Estimates, from a fitted model

# ML-estimated E_g [electron-volts]; ML-estimated thermal conductivity [W/(m K)]; ML-estimated formation enthalpy per atom [eV/atom]; ML-estimated bulk modulus K [GPa]; ML-estimated volume per atom [Å³ per atom]
Cs2TiI0.9Br5.1, 1.4 0.397 -1.68 12.2 35.7
Mg0.25Zn0.75Cl2, 6.2 1.30 -1.62 19.1 24.7
Gd0.9Bi0.1MnO3 [Pnma], 1.3 2.49 -2.87 167 11.81
HoAl0.6Cr0.4O3, 3.8 3.06 -3.51 199 10.71
BaS11Ta2V2 [R-3m], 0.61 1.09 -1.12 37.4 22.6
OSeYZn, 2.8 2.87 -2.34 81 17.97
CN3Sr3, 2.0 2.51 -0.84 56 18.63
V3N5, 0.63 15.3 -0.70 186 10.11
Nb4Pt3O16, 2.1 7.1 -1.96 182 11.74
Na0.39K0.61AsSe2, 1.9 0.86 -0.64 17.5 28.4
Fe2SnB4O10, 2.8 4.86 -2.27 166 9.41
RbSe4SmTi, 1.2 0.74 -1.64 25.4 29.2
Cu2ZnSnS0.48Se3.52, 1.1 2.35 -0.49 63 22.6
Ce0.3La0.7Cd3P3, 0.70 2.09 -0.63 62 23.6
Ba2.82Sr0.18ErNb3O12, 4.0 1.00 -3.29 118 14.34
Ba2ClH3, 3.1 2.19 -1.22 30.9 20.8
NaY(WS4)2, 1.9 1.61 -1.00 37.4 23.1
KLuTe2, 2.5 2.06 -1.53 31.1 34.1
Cu2FN, 1.7 5.3 -0.31 71 12.09
NaS2SbTe, 1.5 0.86 -0.56 23.1 27.2
S12Sb8Se3Sr3, 1.5 0.78 -0.76 32.6 25.7
RbTi2F7 [P2/m], 6.0 2.02 -3.59 56 13.91
CuP2S6Yb, 1.8 2.20 -0.84 35.8 20.9
Dy1.7721Ho0.1969P0.0187O3, 5.3 4.75 -3.87 153 14.85
Zn0.93Cu0.07O, 3.0 13.7 -1.73 139 11.82
AgNb2PPdS9, 1.4 1.69 -0.66 31.9 21.1
La0.73Nd0.27ScO3, 5.7 2.87 -3.89 167 13.33
Ag6PSe5Cl, 1.6 0.226 -0.24 41.8 22.9
O12RbSe2Ta3, 3.9 2.03 -2.29 63 15.17
Zn0.85Sr0.15O, 3.3 4.97 -1.98 116 13.04
CoMnS6Y2, 1.0 1.55 -1.53 68 19.44
NdLiV0.01P3.99O12, 6.7 2.29 -2.77 61 12.66